Surrogate-model predictions for known or invented materials.

1. monoclinic C₁₂H₁₂Cl₂CoP (No. 4): ML-r2SCAN+rVV10 electron effective mass 13 mₑ
2. RbCoInF6 (Imma): ML-r2SCAN+U electron effective mass 0.6 mₑ
3. rhombohedral MnNaK₃Cl₆ (No. 167): ML-r2SCAN+rVV10 electron effective mass 10 mₑ
4. tetragonal ZrCs₂Br₄F₂ (No. 139): ML-r2SCAN+rVV10 electron effective mass 3 mₑ